Estimated by a model fitted to DFT

crystal	theory	remark	result
Co (0001) (P63/mmc) with a LaTe (100) (Fm-3m) overlayer	surrogate r²SCAN+rVV10	-	work of separation per unit area 1.99 J/m2
Yb (111) (Fm-3m) with a Pd5B2 (100) (C2/c) overlayer	surrogate r²SCAN+rVV10	-	work of separation per unit area 3.11 J/m2
YPt3 (111) (Pm-3m) with a Ru (0001) (P63/mmc) overlayer	surrogate r²SCAN+rVV10	-	work of separation per unit area 4.05 J/m2
CuBS2 (101) (I-42d) with a BaSiO3 (001) (P212121) overlayer	surrogate r²SCAN+rVV10	-	work of separation per unit area 0.89 J/m2
Si3N4 (10-10) (P31c) with a CaSnO3 (001) (Pnma) overlayer	surrogate r²SCAN+rVV10	-	work of separation per unit area 3.03 J/m2
F-43m GaP(110) on R-3c LaAlO3(01-12)	surrogate r²SCAN+rVV10	-	work of separation per unit area 0.83 J/m2
BAs (110) (F-43m) with a Sr2NBr (10-14) (R-3m) overlayer	surrogate r²SCAN+rVV10	-	work of separation per unit area 0.53 J/m2
MnAl (201) (P4/mmm) with a V2AlC (0001) (P63/mmc) overlayer	surrogate r²SCAN+rVV10	-	work of separation per unit area 4.38 J/m2
Ga (010) on top of anti-CdI2-type Ta2C (01−11)	surrogate r²SCAN+rVV10	this method has passed no lab check, and failed one on pairs that react	interface separation energy 2.7 J/m2
ZrTe (11-20) (P-6m2) with a Co (100) (Fm-3m) overlayer	surrogate r²SCAN+rVV10	-	work of separation per unit area 2.53 J/m2
La2O3 (0001) (P-3m1) with a CuBS2 (110) (I-42d) overlayer	surrogate r²SCAN+rVV10	-	work of separation per unit area 0.83 J/m2
YCu5 (0001) (P6/mmm) with a HfSiS (001) (P4/nmm) overlayer	surrogate r²SCAN+rVV10	-	work of separation per unit area 1.71 J/m2
Pd(001) on AlN(11−20) (wurtzite structure)	surrogate r²SCAN+rVV10	this method failed its lab check	interface separation energy 2.46 J/m2
I4/m Ga2Te5(100) on R-3m RbLuSe2(0001)	surrogate r²SCAN+rVV10	-	work of separation per unit area 0.34 J/m2
Pmmn Cu3Al(021) on P-3m1 La2O2S(0001)	surrogate r²SCAN+rVV10	this method failed a lab check: work of separation	work of separation per unit area 1.06 J/m2
BaZnOS (011) (Cmcm) with a Ni (100) (Fm-3m) overlayer	surrogate r²SCAN+rVV10	this method failed a lab check: work of separation	work of separation per unit area 1.63 J/m2